Machine-learning estimates, not calculations

Crystal; Space group; Case; Theory; Result
diamond cubic Si; Fd-3m; Pd_Si substitution beside germanium replacing a silicon atom; estimated HSE06; complex binding energy, Ge_Si(0) + Pd_Si(+1) → Ge_Si–Pd_Si(+1) 0.07 eV
tetragonal SrTiO3; I4/mcm; In at a site normally held by Sr directly beside the Lu-on-Sr substitution; ML-HSE06; binding energy of the pair in charge state +1 -0.11 eV